Surrogate-model predictions

Formula; Functional; Remark; Work of separation [J/m²]
hexagonal SrPd5(11-21)/monoclinic InTaO4(010); ML-estimated r2SCAN+rVV10; this method failed a lab check: work of separation; 1.5
tetragonal CuInSe2(101)/trigonal BaMg2P2(10-11); ML-estimated r2SCAN+rVV10; -; 0.76
β-MoTe2(001)/monoclinic MgV2O6(001); ML-estimated r2SCAN+rVV10; this method failed a lab check: work of separation; 0.25
α2-Ti3Al(0001)/hexagonal Co(0001); ML-estimated r2SCAN+rVV10; -; 4.78
tetragonal MoO2(100)/orthorhombic InS(010); ML-estimated r2SCAN+rVV10; this method failed a lab check: work of separation; 0.22
tetragonal Ti4O5(101)/cubic ScSe(100); ML-estimated r2SCAN+rVV10; -; 1.81
hexagonal Sm(0001)/B2 YAg(110); ML-estimated r2SCAN+rVV10; -; 2.05
Cmce Ga(100) on Fddd TiGe2(010); ML-estimated r2SCAN+rVV10; -; 1.66
α-V3S(110)/tetragonal BaZrN2(001); ML-estimated r2SCAN+rVV10; this method failed a lab check: work of separation; 1.54
Pb(001) on SrF2(110) (fluorite structure); ML-estimated r2SCAN+rVV10; this method failed a lab check: a work of adhesion's change between two substrates; 0.28
orthorhombic Na2PtO2(011)/orthorhombic GdAlO3(110); ML-estimated r2SCAN+rVV10; -; 1.42
rhombohedral Y2C(10-14)/tetragonal V8N(100); ML-estimated r2SCAN+rVV10; -; 2.94